Mg diffusion via vacancies in rhombohedral SnMgBi2O6 (R3) (ion charge: 1, path: the easiest) was studied in ML-HSE06 on a learned potential's paths, where its activation barrier for hopping equals 2.68 eV.
Within ML-r2SCAN on a learned potential's paths, interstitial K diffusion in monoclinic SnZn3K4GeSe9 (P21) (ion charge: 1, path: the easiest) is found to have an activation barrier for hopping of 0.26 eV.
Within ML-r2SCAN on a learned potential's paths, interstitial Li diffusion in rhombohedral TaLi8Sb7O24 (R3) (ion charge: 1, path: the easiest) is found to have an activation barrier for hopping of 0.92 eV.
Y diffusion via vacancies in trigonal AlYO3 (P3m1) (ion charge: 3, path: the easiest) was studied in ML-HSE06 on a learned potential's paths, where its activation barrier for hopping equals 3.03 eV.
Interstitial Ir diffusion in cubic Ir20Cr2Yb (Fd-3m) (path: the easiest) was studied in ML-r2SCAN on a learned potential's paths, where its activation barrier for hopping equals 1.19 eV.
Interstitial Ba diffusion in orthorhombic Sn2Mg3Ba3O2 (Pnma) (ion charge: 2, path: the easiest) was studied in ML-r2SCAN+rVV10 on a learned potential's paths, where its activation barrier for hopping equals 0.53 eV.
O diffusion via vacancies in monoclinic LiAs3O8 (C2/m) (ion charge: -2, path: the easiest) was studied in ML-r2SCAN on a learned potential's paths, where its activation barrier for hopping equals 1.15 eV.
Ca diffusion via vacancies in orthorhombic CaCO3 (Pnma) (ion charge: 2, path: the easiest) was studied in ML-r2SCAN on a learned potential's paths, where its activation barrier for hopping equals 1.37 eV.
Ge migration by the vacancy mechanism in TiCuGe2 (Ibam) (path: the easiest) was studied in ML-r2SCAN on a learned potential's paths, where its activation barrier for hopping equals 0.46 eV.
Within ML-r2SCAN on a learned potential's paths, interstitial N diffusion in tetragonal AgTa2Hf2N5 (I4/mmm) (path: the easiest) is found to have an activation barrier for hopping of 1.09 eV.
Within ML-HSE06 on a learned potential's paths, interstitial Cd diffusion in tetragonal ordered Hg0.4Cd0.6Se0.2S0.8 (I-4m2) (ion charge: 2, path: the easiest) is found to have an activation barrier for hopping of 0.39 eV.
O migration by the vacancy mechanism in CaScBO4 (Pnma) (charge: -2, path: the easiest) was studied in ML-HSE06 on a learned potential's paths, where its activation barrier for hopping equals 0.60 eV.
Within ML-r2SCAN on a learned potential's paths, interstitial Fr diffusion in tetragonal MgSr3FrSb3 (P4/mmm) (path: the easiest) is found to have an activation barrier for hopping of 0.27 eV.
S migration by the interstitial mechanism in NiTh2S4 (P21) (path: the easiest) was studied in ML-r2SCAN+rVV10 on a learned potential's paths, where its activation barrier for hopping equals 0.73 eV.
Within ML-r2SCAN on a learned potential's paths, Ag migration by the vacancy mechanism in AgGaSe2 (I-42d) (charge: 1, path: the easiest) is found to have an activation barrier for hopping of 0.48 eV.
Within ML-r2SCAN on a learned potential's paths, F diffusion via vacancies in triclinic La3Si2O8F (P1) (ion charge: -1, path: the easiest) is found to have an activation barrier for hopping of 0.78 eV.